Surrogate-model predictions

Within an ML model of a learned potential, glassy GeSiS (atomic ratio Ge:Si:S = 19:23:58) is found to have a density ρ of 2.2 g cm⁻³.

Within ML-r2SCAN+rVV10, C14H10CdN6Ti6 (C2/c, no. 15) is found to have a hole mass of 4 m_0.